ML estimates for known or invented materials:

[ML-r2SCAN+rVV10 with HSE06 band edges] LaBr3(10-11) [P63/m]/GeTe(11-20) [R3m] stack: valence band step from GeTe to LaBr3 = -2.7 eV
[ML-r2SCAN] (010) orthorhombic NaMgSmSSe2 surface (Imm2) (remark: 4f levels left out): E_vac − E_VBM = 5.2 eV
[ML-r2SCAN] TiNbCo2 (Fm-3m): modulus of rigidity (G) = 80 GPa
[an ML model of a dielectric-dependent hybrid + SOC] SrSnO3/KTaxSb1−xO3 (x = 0.25) heterojunction, (001) orientation, at the in-plane lattice constant of Ba0.5Sr0.5TiO3 (remark: this method failed a lab check): valence band step from KTa0.25Sb0.75O3 to SrSnO3 = -0.1 eV
[ML-r2SCAN] Ca2MnPd7As3 (C2/c): modulus of rigidity (G) = 36 GPa
[ML-r2SCAN] orthorhombic Sc6MgPt5 (Immm): bulk modulus K = 126 GPa
[ML-r2SCAN with hybrid band edges] amorphous BScO3/single-layer WSe2 interface (remark: a learned potential made the glass; this method failed a lab check): electron barrier height = 2.0 eV
[ML-r2SCAN with HSE06 band edges] rhombohedral CaLa6Hf3O16 (R-3m), La on the Hf site (LaHf) (remark: further charges may be stable): ε(+/0) − Ev = 0.7 eV
[ML-r2SCAN+rVV10] trigonal KNb6Te8 (P-3): modulus of rigidity (G) = 47 GPa
[ML-HSE06] Na2MgSi5O12 clinopyroxene, Co substitutional on Mg (CoMg) (remark: further charges may be stable): acceptor ionization energy (0/-) = 5.8 eV
[ML-PBEsol] orthorhombic Sr2Mn2S7 (Imma): bulk modulus K = 58 GPa
[ML-r2SCAN] (001) orthorhombic LiCoAlH6 surface (Pbca): E_vac − E_VBM = 4.6 eV
[ML-r2SCAN] melt-quenched amorphous Si27.5Sr5.1La4O57.6N5.7 (remark: a learned potential made the glass): formation energy per atom (ΔEf) = -2.9 eV/atom
[ML-r2SCAN] monoclinic HRuS2 (Cc): εs = 15
[ML-r2SCAN+U] orthorhombic CuY3O8 (Iba2) (remark: without LO-TO splitting): maximum zone-center phonon frequency (no LO-TO splitting) = 901 cm-1
[ML-r2SCAN with HSE06 band edges] half-Heusler TaRuSb, Nb substitutional on Sb (NbSb) (remark: further charges may be stable): acceptor ionization energy (0/-) = 0.7 eV